Surrogate-model predictions

## monoclinic HfO2 [P21/c], interstitial Ni next to interstitial C
ML-estimated HSE06 results
binding energy (Fermi level at the host's own trapped hole's level): -3.95 eV

## 4H-SiC, O at an interstitial site with one Sc atom in place of a host Si atom as its nearest neighbour
estimated HSE06 results
fixed-charge binding energy for Sc_Si(0) + O_i(0) → Sc_Si–O_i(0): 1.33 eV

## α-GaN, 1NN complex of the Hf-on-Ga substitution with C on the N sublattice
ML-estimated HSE06 results
binding energy for all-neutral constituents: 2.91 eV

## diamond, substitutional O on the C site adjacent to N occupying one C site
ML-predicted HSE06 results
binding energy with the Fermi level at the conduction band's bottom: 3.59 eV

## alpha-quartz SiO2 [P3221], nearest-neighbor pair of Sr substituting for Si and a Cu atom occupying a Si site
surrogate HSE06 results
binding energy (attraction positive) for Cu_Si(-3) + Sr_Si(-2) → Cu_Si–Sr_Si(-5): -2.29 eV

## zinc-blende GaAs [F-43m], vacancy of Ga next to interstitial vanadium (V, which isn't a vacancy)
ML-estimated hybrid DFT (HSE06) results
binding energy (energy cost of separating the pair) for (V_Ga–vanadium_i)^{×} formed from V_Ga′ + vanadium_i^{•}: 2.21 eV

## germanium, nearest-neighbour configuration of the O_Ge substitutional defect and one S atom in place of a host Ge atom
surrogate HSE06 results
energy released by the reaction O_Ge(+1) + S_Ge(+1) → O_Ge–S_Ge(+2): 2.27 eV

## β-Ga2O3, F_i interstitial beside S on the O site
ML-HSE06 results
binding energy of the pair in charge state +3: 2.31 eV

## alpha-Al2O3 [R-3c], single Te atom replacing O and an extra Cr atom between lattice sites side by side
ML-HSE06 results
binding energy (positive if they attract) (Te_O(+3) + Cr_i(+3) → Te_O–Cr_i(+6)): -1.74 eV

## indium gallium zinc oxide (InGaZnO4) [P2/m, #10], vanadium interstitial next to an O self-interstitial, long-range-ordered alloy
ML-predicted HSE results
pairing energy (Fermi energy at the valence band edge, isolated defects minus complex): -0.29 eV